Machine-learning estimates, not calculations

When the orthorhombic YGe(001)/Fe2P-type Pd2Si(11-21) interface is calculated with ML-predicted r²SCAN+rVV10, the interface separation energy is 2.4 J/m^2.

When I4/mcm AgAuF4(100) on P63mc GaN(11-20) is calculated with ML-predicted r²SCAN+rVV10, the interface separation energy is 2 J/m^2.

When Cmcm ZrSi2(010) on Pm-3m FeNi3(110) is calculated with ML-predicted r²SCAN+rVV10, the interface separation energy is 5.2 J/m^2.

When the cubic TaC(100)/orthorhombic PbCl2(001) interface is calculated with ML-predicted r²SCAN+rVV10 (remark: this method failed a lab check: work of separation), the interface separation energy is 0.5 J/m^2.

We ran ML-predicted r²SCAN+rVV10 on the trigonal MgAl2C2(0001)/trigonal Te(10-10) interface and found that its interface separation energy is 0.7 J/m^2.

When I4/mmm Na2HgO2(001) on I41/amd ScVO4(110) is calculated with ML-predicted r²SCAN+rVV10, the interface separation energy is 0.4 J/m^2.

When the rhombohedral Ti8C5(0001)/monoclinic Te2O5(001) interface is calculated with ML-predicted r²SCAN+rVV10 (remark: this method failed a lab check: work of separation), the interface separation energy is 4.2 J/m^2.

We ran ML-predicted r²SCAN+rVV10 on P-3m1 Ta2C(10-10) on P6/mmm YSi2(10-10) and found that its interface separation energy is 4 J/m^2.

When the cubic SrF2(110)/orthorhombic BaZnF4(010) interface is calculated with ML-predicted r²SCAN+rVV10, the interface separation energy is 1.1 J/m^2.

When the rhombohedral In6WO12(0001)/trigonal HfSe2(0001) interface is calculated with ML-predicted r²SCAN+rVV10, the interface separation energy is 0.3 J/m^2.

We ran ML-predicted r²SCAN+rVV10 on the tetragonal AlGaAs2(001) [zincblende (100)]/orthorhombic SrSnO3(010) interface and found that its interface separation energy is 1.5 J/m^2.

When R-3m BaTiF6(01-12) on Fm-3m TbN(100) is calculated with ML-predicted r²SCAN+rVV10, the interface separation energy is 0.9 J/m^2.